AlCaCsF6 (Imma) was studied in ML-r2SCAN+SOC, where its r²SCAN energy gap with spin-orbit interaction equals 7.83 eV.
Within ML-r2SCAN+SOC, MoGa2CaO6 (C2/c) is found to have a r²SCAN energy gap with spin-orbit interaction of 1.05 eV.
Ca7B4S13 (C2/c) was studied in ML-r2SCAN+SOC, where its r²SCAN energy gap with spin-orbit interaction equals 2.80 eV.
C8H8CuF6Fr4Ta (P-1) was studied in ML-r2SCAN+SOC, where its r²SCAN energy gap with spin-orbit interaction equals 2.84 eV.
monoclinic WCdSr2O6 was studied in ML-r2SCAN+SOC, where its r²SCAN energy gap with spin-orbit interaction equals 3.59 eV.
In3VO7 (C2221) was studied in ML-r2SCAN+SOC, where its r²SCAN energy gap with spin-orbit interaction equals 1.64 eV.
KRbGeO3 (C2/c) was studied in ML-r2SCAN+SOC, where its r²SCAN energy gap with spin-orbit interaction equals 3.76 eV.
AgLaSe2 (Cm) was studied in ML-r2SCAN+SOC, where its r²SCAN energy gap with spin-orbit interaction equals 1.55 eV.
Within ML-r2SCAN+SOC, BeLi2Br4 (P-62c) is found to have a r²SCAN energy gap with spin-orbit interaction of 5.64 eV.
Within ML-r2SCAN+SOC, Ba3ZnSiPbS7 (P3m1) is found to have a r²SCAN energy gap with spin-orbit interaction of 2.16 eV.
Within ML-r2SCAN+SOC, InRbSe3 (P-1) is found to have a r²SCAN energy gap with spin-orbit interaction of 1.68 eV.
Within ML-r2SCAN+SOC, MgCaLi2Cl12 (P-6m2) is found to have a r²SCAN energy gap with spin-orbit interaction of 2.01 eV.